Surrogate-model predictions

At the surrogate HSE06 level, C on Al's site next to Nb on Al's site in α-Al2O3 (R-3c) shows an association energy for C_Al³⁻ + Nb_Al²⁻ ⇌ (C_Al–Nb_Al)⁵⁻ (positive if bound) of 2.5 eV.
At the ML-estimated HSE06 level, a defect pair of Ag incorporated on the Zr sublattice and the O self-interstitial in monoclinic ordered Hf0.5Zr0.5O2 (No. 7) (atomically ordered alloy) shows an association energy for Ag_Zr³⁻ + O_i⁰ ⇌ (Ag_Zr–O_i)³⁻ (positive if bound) of 0.62 eV.
According to ML-HSE06, a defect pair of F on a lattice site and the Cr interstitial in diamond (C) has an association energy for F_C⁰ + Cr_i⁺ ⇌ (F_C–Cr_i)⁺ (positive if bound) of 4.97 eV.
At the ML-estimated HSE06 level, a defect pair of P incorporated on the Hf sublattice and Sc incorporated on the Hf sublattice in monoclinic HfO2 (No. 14) shows an association energy for P_Hf⁺ + Sc_Hf⁻ ⇌ (P_Hf–Sc_Hf)⁰ (positive if bound) of 0.44 eV.
According to surrogate HSE06, a defect pair of Si incorporated on the Ga sublattice and the Mn interstitial in beta-Ga2O3 has an association energy for Si_Ga⁺ + Mn_i³⁺ ⇌ (Si_Ga–Mn_i)⁴⁺ (positive if bound) of -0.97 eV.
According to ML-HSE06, a defect pair of Ga incorporated on the C sublattice and S incorporated on the C sublattice in 4H-SiC has an association energy for Ga_C⁻ + S_C²⁺ ⇌ (Ga_C–S_C)⁺ (positive if bound) of 0.92 eV.
According to surrogate HSE06, Hf on Ga's site next to interstitial Ga in wurtzite GaN (P63mc) has an association energy for Hf_Ga⁺ + Ga_i³⁺ ⇌ (Hf_Ga–Ga_i)⁴⁺ (positive if bound) of -1.05 eV.
According to surrogate HSE06, a defect pair of As incorporated on the Si sublattice and Te incorporated on the O sublattice in low quartz (SiO2) has an association energy for neutral pair from neutral constituents (positive if bound) of 1.45 eV.
According to ML-estimated HSE06, a defect pair of Ag on a lattice site and the Li interstitial in Si has an association energy for Ag_Si²⁻ + Li_i⁺ ⇌ (Ag_Si–Li_i)⁻ (positive if bound) of 1.2 eV.
At the estimated HSE06 level, As on Zn's site next to P on O's site in InGaZnO4 (P2/m) (an ordered alloy) shows an association energy for Fermi energy at mid-gap (positive if bound) of 1.03 eV.
According to estimated HSE06, C on Zr's site next to Si on Zr's site in monoclinic ZrO2 (P21/c) has an association energy for C_Zr⁺ + Si_Zr⁰ ⇌ (C_Zr–Si_Zr)⁺ (positive if bound) of 1.21 eV.
According to ML-predicted HSE06, a defect pair of Ba incorporated on the In sublattice and an In-on-O antisite in bixbyite In2O3 has an association energy for Fermi energy at the conduction band edge (positive if bound) of 0.54 eV.